- NiLa on amorphous SiO2: ML-r2SCAN meta-GGA (remark: a learned potential made the glass; this method failed a lab check) effective work function 3.01 eV